# Neural-network predictions (not calculations)

amorphous Co50Al50 oxynitride with 49% N
functional: ML-r2SCAN with HSE06's shift
remark: a learned potential made the glass; this method failed a lab check
estimated Tauc band gap: 3.25 eV